Estimated by a model fitted to DFT

We ran ML-predicted r2SCAN+rVV10 on half-Heusler YPtSb(110) on top of cubic Tl2PtCl6(100) and found that its separation work is 1.03 J/m2.
When tetragonal Nb5Si3(100) on top of hexagonal Ru(10-11) is calculated with ML-predicted r2SCAN+rVV10, the separation work is 5.28 J/m2.
When Fd-3m ZrW2(111) on P63/mmc Nb2AlC(0001) is calculated with ML-predicted r2SCAN+rVV10, the separation work is 6.39 J/m2.
We ran ML-predicted r2SCAN+rVV10 on Cmc21 BaMgF4(010) on R-3m KSmS2(10-14) and found that its separation work is 0.68 J/m2.